Estimates, from a fitted model

For each compound: ML-estimated dielectric constant; ML-estimated forbidden gap [electron volts]; ML-estimated coefficient of linear thermal expansion [10⁻⁶/K]; ML-estimated modulus of compression [GPa]
Mn0.76Mg0.24TiO3 | 26.7 2.22 8.5 175
LiCaNbO4 | 14.2 4.74 12.7 91
CeCl6Rb2 (P-3m1, no. 164) | 6.9 3.00 29.2 14.2
SmBa3RhO6 | 17.0 2.21 12.3 108
MgIn2GaAgSe6 | 10.0 1.73 7.6 39.6
CeSbO4 | 14.4 3.03 7.8 130
SrSn(GeO3)3 | 8.7 4.64 3.2 104
K3O12Tl2V3 (C2/c, no. 15) | 10.6 2.53 20.5 45.9
Ba1.92Nd0.04Ce0.04Mg0.4Ca0.6Ge2O7 | 10.3 5.14 10.2 85
KNdNb2Te7 | 22.6 0.36 18.9 30.6
NaSrVO4 | 10.0 3.67 14.8 63
Rb3CaP2HO8 | 7.5 7.24 21.7 45.1
TmSbO4 | 13.6 4.24 6.9 166
RbScP2O7 | 7.6 6.10 8.1 61
PtF2 | 5.9 2.64 8.9 106
BeVSiO4(OH) | 7.8 2.83 7.2 122